Machine-learning estimates, not calculations

## R-3 CaSnO3 (01-12) covered by Fm-3m CeO2 (110)
ML-estimated r2SCAN+rVV10 results
work of separation: 1.37 J/m²

## Fd-3m LaNi2(111) on Cmc21 Al4CO4(110)
ML-estimated r2SCAN+rVV10 results
remark: this method failed a lab check: work of separation
work of separation: 2.05 J/m²

## Pnma PtSi (100) covered by Cmcm TiSi2 (010)
ML-estimated r2SCAN+rVV10 results
work of separation: 3.31 J/m²

## I-42d CdSiAs2 (101) covered by Pm-3m CsBr (110)
ML-estimated r2SCAN+rVV10 results
work of separation: 0.37 J/m²